ML-r2SCAN gives amorphous Co71B10Ti7Zr12 (remark: a learned potential made the glass) a formation energy of -0.06 eV per atom.

ML-r2SCAN+rVV10 gives amorphous Si53B34Ta13 oxide (remark: a learned potential made the glass) a formation energy of -2.84 eV per atom.

ML-r2SCAN+rVV10 gives Fm-3m Ar(100) on F-43m GaAs(110) (remark: this method failed a lab check) an interface separation energy of 0.12 J/m².

an ML model of a dielectric-dependent hybrid+SOC predicts that the K0.5Ag0.5Nb0.5Sb0.5O3–SrZrO3 heterointerface grown on LaAl0.75Y0.25O3(001) (remark: this method failed a lab check) has a conduction band step from K0.5Ag0.5Nb0.5Sb0.5O3 to SrZrO3 of 1.39 eV.

ML-r2SCAN gives amorphous ZrO2 covered by PtAu (remark: a learned potential made the glass) an unrelaxed W_sep of 0.95 J/m².

ML-r2SCAN+rVV10 gives non-crystalline Se56As26Te18 (remark: a learned potential made the glass) a Young's modulus of elasticity of 15.2 GPa.

an ML model of the study of a defect (r2SCAN+rVV10, against HSE06's band edges) gives Mn_{Hg} in monoclinic Hg4SiS6 in Cc (remark: further charges may be stable) a formation energy of the defect with the Fermi level at mid-gap, under growth conditions that favour it of -0.12 eV.

ML-r2SCAN with HSE06's shift predicts that non-crystalline Nb2O5/Ta2O5-doped WO3 (11.7 mol% Nb2O5 and 11.7 mol% Ta2O5) (remark: a learned potential made the glass; this method failed a lab check) has a predicted Tauc bandgap Eg of 4.00 eV.